Estimates, from a fitted model

# ML-estimated band gap energy [eV]; ML-estimated thermal conductivity [W/(m K)]; ML-estimated heat of formation [eV/at.]
Ga0.8La0.2N | 3.05 7.0 -0.84
As0.52P0.48 | 0.19 13.3 -0.03
Ba3Na2Si2S8 | 3.93 0.93 -1.75
Si0.03NiGe0.97O3 | 3.90 7.0 -1.74
Bi3TeRhO9 | 1.58 1.75 -1.22
InScZn9O12 | 3.17 7.3 -2.01
AgBr0.85I0.15 | 2.31 0.348 -0.46
Ba2Sb0.1S5As1.9 [P21] | 2.13 0.75 -1.24
Lu0.4Sm0.6VO4 | 3.60 6.3 -3.15
Sr3Ir1.8Hf0.2O7 | 0.35 2.10 -2.26
CeTbS3 | 1.30 1.24 -2.38
Ni0.03Ru0.97Se2 | 0.81 8.8 -0.56
Zn0.98Hg0.02Te | 2.09 6.5 -0.58
KY(GeO3)2 | 5.03 3.20 -2.56
Eu2MnGe2Se6O | 2.00 1.05 -1.30
Sn0.08Ge0.92Se [Pnma] | 1.11 1.18 -0.28
Sr2CaMo0.9W0.1O6 | 2.75 2.36 -2.92
TlPd2F6 | 2.25 2.29 -1.67
HgICl | 3.11 0.433 -0.53
SrNbSiNO4 | 2.97 2.27 -2.78
Rb0.99Cs0.01F [Fm-3m] | 10.16 1.93 -2.88
CdCu2GeTeSe3 | 1.14 1.52 -0.36
Tb2W2S9 | 1.66 1.91 -1.18
Rb2ZnSn3S8 | 2.62 0.86 -0.86
BaAl3AgO6 | 4.19 1.78 -2.94
SrZnSiSe4 | 3.21 1.02 -1.19
Cs0.56K1.44NaAlP2 | 1.91 1.09 -0.71
SrBiBr0.7I0.3O2 | 3.18 1.02 -2.06
CrSiO3 | 2.95 4.89 -2.66
Mn0.48Co0.52O | 3.04 6.2 -1.66
LiKCdS2 | 2.92 2.10 -1.21
LiNbSiO5 | 4.42 3.26 -2.93